Estimates, from a fitted model

# ML-estimated bandgap [eV]; ML-estimated modulus of compression [GPa]; ML-estimated thermal conductivity λ [W/(m K)]; ML-estimated Young's modulus [GPa]
CsZr<sub>0.3</sub>W<sub>1.7</sub>O<sub>6</sub> | 3.45 68 1.46 92
Ge<sub>0.08</sub>Ca<sub>0.92</sub>O | 5.75 120 6.2 178
Fe1 S1 Sb2 | 0.33 74 4.23 124
Bi1 Fe1 Ge2 O7 | 2.47 80 2.46 108
RbBaAsSe4 | 2.00 18 0.75 22.8
Ba3As5Se10 | 1.69 23 0.75 33.3
NSbO | 2.59 28 5.9 45.5
Pb<sub>0.8</sub>Sr<sub>0.2</sub>S | 1.19 52 0.93 71
Yb<sub>0.4</sub>Dy<sub>1.6</sub>NiO<sub>4</sub> | 3.06 160 2.86 186
Lu<sub>0.995</sub>Eu<sub>0.005</sub>OBr | 5.63 47 3.79 70
Ag2 Pd1 Se2 | 0.38 68 0.440 40.2
Mn5Nd6O14P6S2 | 1.87 100 1.98 130
Br2 Cu1 F2 K2 | 2.20 24 1.39 28.6
Cl6 Na1 O3 P1 Se1 Te2 | 2.85 14 0.67 19.8
Se3 Sr1 Tl1 Y1 | 2.06 40 1.02 59
Ca1 Cr2 La2 O7 | 2.90 160 2.71 217